A fitted model's guesses for real and hypothetical materials:

Formula & Space group & Method & Gap slope with pressure [meV/GPa] \\
\hline
YNaNiF$_{6}$ & P-31c, no. 163 & ML-r²SCAN+U & 6 \\
Ba6Te5S & C2/m & ML-r²SCAN+rVV10 & -58 \\
RbLuP$_{2}$O$_{7}$ & C2/c, no. 15 & ML-r2SCAN meta-GGA & 89 \\
CdInAlTe$_{4}$ & I-4, no. 82 & ML-r2SCAN meta-GGA & 0 \\
CsNaNi2Bi2O12 & P2/c & ML-r2SCAN meta-GGA & 9 \\
GaPSe$_{2}$Te$_{2}$ & P1, no. 1 & ML-r²SCAN+rVV10 & -169 \\
Sr10Pa5Te8S12 & R-3 & ML-r²SCAN+rVV10 & -15 \\
Y$_{2}$Sc$_{2}$Cd$_{4}$Te$_{9}$Se & C2/c, no. 15 & ML-r²SCAN+rVV10 & -43 \\
C$_{4}$H$_{12}$N$_{6}$ & P2$_{1}$/c, no. 14 & ML-r²SCAN+rVV10 & -39 \\
C$_{7}$H$_{5}$Cl$_{6}$OSb & P2$_{1}$/m, no. 11 & ML-r²SCAN+rVV10 & -79 \\
K2Rb2NaYPbBr12 & P-1 & ML-r²SCAN+rVV10 & -34 \\
MnZr(PO$_{4}$)$_{2}$ & I-42d, no. 122 & ML-r²SCAN+U & -21 \\